Surrogate-model predictions for materials that may not exist:

compound & space group & system & theory & remark & transition level above valence band (0/-1) [eV] \\
\hline
K3GaAs2 & P-1 & Ga on As's site & ML-DD-RSH-CAM & further charges may be stable & 1.0 \\
Cd2BaCs2O4 & C2/m & missing Cs atom & ML-HSE & further charges may be stable & 0.5 \\
Mo4La3O16Cl & P-1 & Mg at the La position & ML-r2SCAN with HSE06 band edges & further charges may be stable & 1.3 \\
NaLi3TiO4 & I41/a & interstitial O & ML-r2SCAN with HSE06 band edges & further charges may be stable & 3.1 \\